Estimates from a network trained on simulations for possibly hypothetical materials (not calculations).

Calculations on Ta2Ni2AlBi (#9) with ML-r²SCAN yield a K0 of 156 GPa.
With ML-r²SCAN, we obtain for Hf3Nb2C4 (#12) a K0 of 223 GPa.
Calculations on Mg2SiGePd8Pt2 (#164) with ML-r²SCAN yield a K0 of 167 GPa.
With ML-r2SCAN+rVV10, we obtain for CdZn2TeSe2 (#9) a K0 of 58 GPa.
Calculations on C2H12GaN2O11P3 (#9) with ML-r2SCAN+rVV10 yield a K0 of 43.5 GPa.
Calculations on LiSb4Te4 (#164) with ML-GGA-PBEsol yield a K0 of 34.5 GPa.
With ML-r2SCAN+rVV10, we obtain for H20C29N2Cl2O5 (#8) a K0 of 13.7 GPa.
With ML-r²SCAN, we obtain for Cr4S3 (#12) a K0 of 71 GPa.
With ML-r²SCAN, we obtain for Na2TiGeO5 (P4/nmm) a K0 of 90 GPa.
With ML-r²SCAN, we obtain for Zr3Co2IrGa3 (#189) a K0 of 153 GPa.
Calculations on CaY4MgTe8 (#12) with ML-r2SCAN+rVV10 yield a K0 of 37.8 GPa.
With ML-r²SCAN, we obtain for Au2MnSn (#225) a K0 of 106 GPa.
With ML-r2SCAN+rVV10, we obtain for CaAu2SnS4 (#20) a K0 of 34.9 GPa.
With ML-r2SCAN+D4, we obtain for GeAs2S (#164) a K0 of 31.9 GPa.
With ML-r²SCAN, we obtain for Ba10Ru2O13 (Cmmm) a K0 of 84 GPa.
With ML-r²SCAN, we obtain for Ca2InSn (P21/m) a K0 of 38.8 GPa.